## Os$_4$AgO$_{12}$ (C2/m)
ML-HSE06 results
estimated E$_{gap}$: 0.0 eV

## Bi$_2$Ti$_4$O$_{11}$ (100) with an Ir (110) overlayer
ML-r2SCAN+rVV10 with HSE06 band edges results
remark: this method failed a lab check
electron injection barrier: 0.8 eV

## Sr2PdVO6 (C2/m)
ML-r2SCAN results
estimated E$_{gap}$: 0.2 eV

## a-Ga$_{0.73}$P$_{0.17}$Ti$_{0.1}$O$_{1.72}$
ML-r2SCAN with HSE06's shift results
remark: a learned potential made the glass; this method failed a lab check
estimated Tauc gap: 4.4 eV

## crystalline NbTaN2 on amorphous HfO2 with 2 O/nm² between them
ML-r2SCAN results
remark: a learned potential made the glass; this method failed a lab check
Φ$_m$,eff: 4.2 eV

## WCo$_5$Al$_{15}$Hf$_{12}$ (P6/mmm)
ML-HSE06 results
estimated E$_{gap}$: 0.0 eV

## CuSbS$_2$ (001)/RbLuS$_2$ (10-14) interface
ML-r2SCAN+rVV10 with HSE06 band edges results
valence band discontinuity ΔE$_v$ (positive if higher in CuSbS$_2$): 0.2 eV

## Na7Li7Ti7Si7Ge3Te32 (P-1), Mg on Li's site, in the growth that favours it most
ML-r2SCAN+rVV10 with HSE06 band edges results
remark: further charges may be stable
ΔH$_f$ (E$_F$ = E$_{VBM}$ + E$_g$/2): 0.5 eV

## Al (110) on NdSb (100)
ML-r2SCAN+rVV10 results
remark: this method failed a lab check
W$_{sep}$: 1.1 J m-2

## TiCaTeO$_6$ (P-31c), Y$_{Ca}$
ML-r2SCAN with HSE06 band edges results
remark: further charges may be stable
(+/0) CTL above the VBM: 3.7 eV

## MgZn$_3$B$_4$Ru$_8$ (P4mm)
ML-r2SCAN results
plasma energy ħω_p: 4.6 eV

## β-Al$_{0.75}$In$_{0.25}$GaO$_3$/β-(Al$_{0.375}$Ga$_{0.625}$)$_2$O$_3$ heterojunction, coherently strained to (010)-oriented β-In$_{0.5}$Ga$_{1.5}$O$_3$
an ML model of a dielectric-dependent hybrid + spin-orbit coupling results
remark: this method failed a lab check
conduction band discontinuity ΔE$_c$ (positive if higher in β-Al$_{0.75}$Ga$_{1.25}$O$_3$): 0.2 eV

## HfN on a β-Ga$_2$O$_3$ (001) substrate
ML-r2SCAN results
interfacial energy γ: -1.5 J m-2

## Zr$_2$Sc$_2$O (Fd-3m)
ML-r2SCAN+rVV10 results
estimated E$_{gap}$: 0.0 eV

## ZnInGaSnN4 (I-4), temperature: 300
ML-r2SCAN results
κ$_L$ (avg., isotopically pure, 300 K, r2SCAN-BTE): 55 W m-1 K-1

## Ga5O7 (Pc), (010) surface
ML-r2SCAN results
ionization potential: 6.2 eV